These calculated values have been blurred a little, so none is exact

{"compound": "wurtzite ZnO", "system": "F on the O sublattice and one Mg atom in place of a host Zn atom side by side", "method": "approximate HSE06", "fixed-charge binding energy (q = +1) [eV]": 0.4}
{"compound": "wurtzite BeO", "system": "Ta in interstitial configuration with charge +5", "method": "approximate r2SCAN", "remark": "r2SCAN's barrier changed by +0.32 eV from the smaller supercell to the larger, so it may not be converged in the cell's size; In r2SCAN another form that isn't compact lies up to 0.2 eV below the one that the barrier counts from", "activation energy for migration (within the (0 0 1) plane) [eV]": 2.2}
{"compound": "4H-SiC", "system": "Be on Si's site next to P on C's site", "method": "approximate HSE06", "transition level above valence band (+1/0) [eV]": 0.23}
{"compound": "diamond", "system": "Be interstitial in the +2 charge state", "method": "approximate r2SCAN", "activation energy for migration (in all three dimensions) [eV]": 1.67}
{"compound": "wurtzite AlN", "system": "single Be atom replacing Al next to a vacant Al site", "method": "approximate HSE06", "remark": "Be_Al–v_Al can rearrange into a lower defect; v_Al can rearrange into a lower defect", "energy gain upon Be_Al(0) + v_Al(0) → Be_Al–v_Al(0) [eV]": 0.71}
{"compound": "Si-I", "system": "complex of one F atom in an interstitial position and one Ga atom in place of a host Si atom at nearest-neighbour separation", "method": "approximate HSE06", "binding energy evaluated at mid-gap [eV]": 0.67}
{"compound": "β-Ga2O3", "space_group": "C2/m", "system": "first-neighbour pair formed by Zr at a site normally held by Ga and a single Zr atom replacing Ga", "method": "approximate HSE06", "binding energy when E_F lies at the host's own trapped hole's level [eV]": -0.2}
{"compound": "zinc-blende AlAs", "system": "nearest-neighbor pair of a H_i interstitial and a Te atom occupying an As site", "method": "approximate HSE06", "remark": "Te_As–H_i(+2) is lower with its parts further apart", "(+2/0) level measured from the valence band maximum [eV]": 0.05}
{"compound": "bixbyite In2O3", "space_group": "Ia-3", "system": "substitutional Ti on the In sublattice beside C substituting for O", "method": "approximate HSE06", "transition level above valence band (+2/+1) [eV]": 2.6}
{"compound": "monoclinic HfO2", "system": "V_O vacancy beside a fluorine atom occupying an oxygen site", "method": "approximate HSE06", "transition level below conduction band (+1/0) [eV]": 0.77}
{"compound": "α-quartz SiO2", "system": "Ge_Si-P_Si complex", "method": "approximate HSE06", "reaction energy gain for Ge_Si(0) + P_Si(+1) → Ge_Si–P_Si(+1) [eV]": -0.12}
{"compound": "zinc-blende ZnTe", "system": "N occupying one Te site and a vacancy on the Zn sublattice on neighbouring sites", "method": "approximate HSE06", "remark": "N_Te–v_Zn(+2) can rearrange into a lower defect; the host may rearrange around N_Te–v_Zn(+2); N_Te–v_Zn can rearrange into a lower defect", "fixed-charge binding energy (q = +2) [eV]": 0.44}